# Machine-learning estimates (not calculations)

ML-HSE gives CNGS (Ca3Ga3NbSi2O14) a volume of 12 Å³/atom. ML-r²SCAN predicts that Fe2BeAlN (P4/mmm) has a width of hyperbolic range of 0.00 eV. ML-r2SCAN+U shifted to the HSE06 gap predicts that Li1 Ni1 O4 V1 (Pnma) has a birefringence at long wavelengths of 0.05. ML-r²SCAN predicts that Ca2InRh4Sn3 (P-4m2) has an interband ε2 (5 eV) of 5.0. ML-r²SCAN predicts that Mg1 O1 Sc1 Y2 (P4/mmm) has a rms Fermi velocity of 3.3 ×10⁵ m/s. ML-r²SCAN predicts that ordered Mg0.5Zn0.5Cu (Fmm2) has a daylight through a 10 nm film of 30 %. ML-r²SCAN predicts that Y2Au8Ga (Immm) has a resistivity times mean free path along worst axis of 28 ×10⁻¹⁶ Ω m². ML-r2SCAN+U gives Ag2 Cu1 Ni1 O4 (P2/m) a magnetisation of 0.11 T. ML-HSE gives Ag2 B2 Se5 (C2/c) a refractive index of 3.1. ML-r²SCAN gives Ta3Co20B6 (Fm-3m) a largest spin moment within a sphere of 1.6 μB. ML-r2SCAN+rVV10 predicts that Ba5 Be1 Hf1 S12 Zr2 (R3m) has an estimated least direct gap slope with log volume of 2.5 eV. ML-r²SCAN predicts that Ba2 Co2 F2 S1 Se1 (P4mm) has a distance to the next valence band of 0.10 eV. ML-r2SCAN+U gives O6 V2 Zr1 (Pbcn) a magnetisation of 0.25 T. ML-r²SCAN gives Cu6 Si6 Zr1 (Immm) a unscreened plasma energy of free electrons of 4.4 eV. ML-r²SCAN gives Ba2 Ca1 Cu4 Y1 (P-6c2) an interband ε2 (0.75 eV) of 44. ML-r²SCAN gives Ca8O2Pd (Imm2) a lowest plasma frequency of 2.0 eV.